Estimates for ideal, clean interfaces

When Al₃Sc (111)/Ta-terminated Ta₂N (0001) (ε-Fe2N type) is calculated with estimated r²SCAN+rVV10 (remark: this method has passed no lab check, and failed one on pairs that react), the interface separation energy is 4.47 J/m2.
When Sr₂Ru₃O₁₀ (100) on top of NdCd (110) is calculated with estimated r²SCAN+rVV10, the work of separation per unit area is 3.92 J/m2.
We ran estimated r²SCAN+rVV10 on Nb₂C (100) on top of Sm₂O₂S (011̄1) (remark: this method failed a lab check: work of separation) and found that its work of separation per unit area is 2.16 J/m2.
When I4/mmm TaNi2(001) on P21/m MoTe2(001) is calculated with estimated r²SCAN+rVV10, the work of separation per unit area is 1.7 J/m2.
We ran estimated r²SCAN+rVV10 on La₄Ti₃O₁₂ (101̄4) on top of BaO (100) and found that its work of separation per unit area is 0.83 J/m2.
When Ca₂SnO₄ (010) on top of InGaN₂ (010) [wurtzite (10-10)] is calculated with estimated r²SCAN+rVV10, the work of separation per unit area is 1.69 J/m2.
We ran estimated r²SCAN+rVV10 on Fm-3m Rh(111) on Fm-3m KCl(100) (remark: this method failed a lab check: work of separation) and found that its work of separation per unit area is 0.52 J/m2.
When Mg(0001) on HfSi(210) (FeB structure) is calculated with estimated r²SCAN+rVV10 (remark: this method has passed no lab check, and failed one on pairs that react), the interface separation energy is 1.98 J/m2.